Output of a DFT surrogate (not first-principles results):

## Ba2SiSe3S (P21, No. 4)
ML-DFT (r2SCAN) results
Young's modulus: 40.7 GPa